Calculated results with some random noise added

approximate HSE06 gives the Fe_Ga substitutional defect in the first coordination shell of Ca on the Ga sublattice in wurtzite GaN (P63mc) a transition level above valence band (+1/0) of 0.55 eV.

approximate HSE06 gives the La_Al substitutional defect as a nearest neighbour of Zr substituting for Al in alpha-Al2O3 a E(+1/0) − E_VBM of 6.45 eV.

approximate HSE06 predicts that Ba on Hf's site next to interstitial F in monoclinic HfO2 (remark: Ba_Hf–F_i can rearrange into a lower defect; F_i can rearrange into a lower defect) has a binding energy at E_F = mid-gap of 0.39 eV.

approximate HSE06 predicts that La replacing a Zr atom paired with Ta substituting for Zr in monoclinic ZrO2 has a ε(+1/0) referenced to the valence band edge of 0.79 eV.

approximate HSE06 predicts that the N-on-O substitution and a single H interstitial on neighbouring sites in alpha-quartz GeO2 (P3121) (remark: the host may rearrange around H_i(-1)) has a binding energy (positive if they attract) (Fermi level at the conduction band's bottom) of 1.44 eV.

approximate HSE06 gives a Ga_Si substitution next to interstitial H in alpha-quartz SiO2 (P3221) a (+1/0) level measured from the valence band maximum of 0.15 eV.

approximate HSE06 predicts that the nearest-neighbour pair of Se occupying one Si site and the Sn_Si substitutional defect in diamond cubic Si has a transition level for +1/0 relative to the VBM of 1.15 eV.

approximate HSE06 predicts that Ge on Ga's site next to S on O's site in β-Ga2O3 (C2/m) has a +3/+1 thermodynamic level below the CBM of 2.72 eV.